crystal & space group & case & method & remark & result \\
\hline
orthorhombic Ga₂GeS₄ & Cccm & - & ML-r²SCAN+rVV10, without spin-orbit coupling, averaged at 300 K, over all directions & - & direction-averaged hole mass 0.68 m_e \\
tetragonal Ga₄Pd₄Ba & I4/m & - & ML-DFT (r2SCAN) & - & plasma energy ħω_p 3.88 eV \\
monoclinic AgInO₄ & P2₁/c & (001) slab, from the bulk band edges & ML-r²SCAN+U & - & ionization potential 6.63 eV \\
tetragonal AlGaZn₂Ba & I4̄m2 & - & ML-DFT (r2SCAN) & - & plasma energy ħω_p 5.33 eV \\
monoclinic SbS₂ & P2₁ & (100) slab, from the bulk band edges & ML-hybrid DFT (HSE06) & - & ionization potential 5.62 eV \\
Al₀.₇₅Ga₀.₂₅As₀.₆₂₅Sb₀.₃₇₅/In₀.₁₂₅Al₀.₅Ga₀.₃₇₅Sb heterojunction grown on InP(001) & - & - & ML-HSE06 + SOC & this method failed a lab check & valence-band offset (Al₀.₇₅Ga₀.₂₅As₀.₆₂₅Sb₀.₃₇₅ minus In₀.₁₂₅Al₀.₅Ga₀.₃₇₅Sb) -0.69 eV \\
glassy SiO₂-ZnO-Ga₂O₃ (38.6 mol% ZnO and 17 mol% Ga₂O₃, balance SiO₂) & - & - & ML-r²SCAN+rVV10 & a learned potential made the glass & Young's modulus 79 GPa \\
amorphous Si72B28 oxynitride with 13% N & - & - & ML-DFT (r2SCAN) & a learned potential made the glass & static k value 4.03 \\
monoclinic Zn₁₀Ag₂Mg & C2/m & - & ML-r²SCAN, quasi-harmonic to first order & - & average linear CTE at 300 K (r2SCAN) 21.9 ×10⁻⁶ K⁻¹ \\
iridium (111) contact to ML germanium monosulfide & - & - & ML-r²SCAN+rVV10 with HSE06 band edges & this method failed a lab check & n-SBH 1.02 eV \\
Cu3Au(111) on Hf-ended SrHfO3(010) (orthorhombic perovskite structure) & - & - & ML-r²SCAN+rVV10 & this method failed a lab check & interface separation energy 1.14 J/m2 \\
GdMgPaSnAu2 & P-6m2 & - & ML-DFT (r2SCAN) & - & shear modulus G 36.5 GPa \\
monoclinic NiTe₃ & P2/m & - & ML-r²SCAN+rVV10 & - & enthalpy of formation -0.11 eV per atom \\
orthorhombic Pt₂RhMg & Cmmm & (201) slab & ML-DFT (r2SCAN) & - & workfunction 4.74 eV \\
orthorhombic Sn₂V₅Mg & Pbam & - & ML-DFT (r2SCAN) & - & enthalpy of formation -0.11 eV per atom \\
rhombohedral RbLaSe₂ (0001) covered by orthorhombic tantalum(V) nitride (023) & - & - & ML-r²SCAN+rVV10 & this method failed a lab check & work of separation per unit area 0.30 J/m2 \\
β-Al0.5In0.5GaO3/β-AlIn0.25Ga0.75O3 on β-Al0.25Ga1.75O3(−201) & - & - & an ML model of a dielectric-dependent hybrid + SOC & this method failed a lab check & valence-band offset (β-Al₀.₅In₀.₅GaO₃ minus β-AlIn₀.₂₅Ga₀.₇₅O₃) 0.48 eV \\
orthorhombic ordered Ge₀.₈₇₅Si₀.₁₂₅O₂ & Cmmm & substitutional chlorine impurity at the oxygen site & ML-r²SCAN with HSE06 band edges & further charges may be stable & acceptor ionization energy (0/-) 4.05 eV \\
hexagonal Fe₄YB & P6/mmm & (213̄1) slab & ML-DFT (PBEsol) & - & specific surface energy 2.58 J/m2 \\
monoclinic C₃H₉BF₃P & P2₁/m & - & ML-hybrid DFT (HSE06) & - & predicted bandgap energy 7.92 eV \\
PbFCl-type lanthanum fluorosulfide (001) deposited on tetragonal CuBSe₂ (101) & - & - & ML-r²SCAN+rVV10 with HSE06 band edges & - & valence-band offset (LaSF minus CuBSe₂) -1.90 eV \\
tetragonal CaRhSb₂In₄ & P4̄m2 & - & ML-DFT (r2SCAN) & - & plasma energy ħω_p 3.34 eV \\
Y₀.₅Bi₀.₅InO₃/Sr₀.₅Ca₀.₅ZrO₃ heterojunction grown on Sr₀.₅Ca₀.₅Zr₀.₇₅Ti₀.₂₅O₃(001) & - & - & an ML model of a dielectric-dependent hybrid + SOC & this method failed a lab check & conduction-band offset (Sr₀.₅Ca₀.₅ZrO₃ minus Y₀.₅Bi₀.₅InO₃) 0.55 eV \\
orthorhombic ScCeCsS₅ & Cmcm & substitutional magnesium impurity at the scandium site, at the chemical potential limit most favorable to the defect & ML-r²SCAN with HSE06 band edges & further charges may be stable & formation energy for EF in the middle of the band gap 0.51 eV \\
hexagonal SnCr₂C & P6₃/mmc & (101̄1) slab & ML-DFT (r2SCAN) & - & specific surface energy 1.39 J/m2 \\
glassy Hf₀.₇₄Ti₀.₂₁Zr₀.₀₅O₂ & - & - & ML-r²SCAN with HSE06's shift & a learned potential made the glass; this method failed a lab check & predicted Tauc gap 4.33 eV \\
monoclinic HgCd₇Ba₁₆Te₃S₂₁ & P2₁/m & cadmium vacancy defect & ML-r²SCAN with HSE06 band edges & further charges may be stable & acceptor ionization energy (0/-) 0.69 eV \\
Nd3TlN & Pm-3m & (310) surface & ML-DFT (r2SCAN) & - & workfunction 2.72 eV \\
rhombohedral ZnPt₂Sc₄ & R3̄m & - & ML-DFT (r2SCAN) & - & enthalpy of formation -0.92 eV per atom \\
orthorhombic Cs₂Sb₂CdS₅ & Pnma & - & ML-r²SCAN+rVV10 & - & mh* 2.62 m_e \\
a-SiO₂/Co₃Mg interface & - & - & ML-DFT (r2SCAN) & a learned potential made the glass; this method failed a lab check & gate electrode EWF 3.44 eV \\
Y24Mg7TiO48 & P1 & - & ML-r²SCAN+U & - & bulk modulus B 144 GPa \\